Estimated by a model fitted to DFT

compound & space group & system & theory & defect-pair binding energy for Ba_Hf(-2) + Si_O(+6) → Ba_Hf–Si_O(+4) [eV] \\
\hline
HfO2 & Pca21 & complex of a Ba_Hf substitution and a Si atom occupying an O site & surrogate HSE06 & 3.74 \\